Estimates, from a fitted model

Bear in mind that TiPt6 has an ML-estimated resistivity of 29 μΩ cm.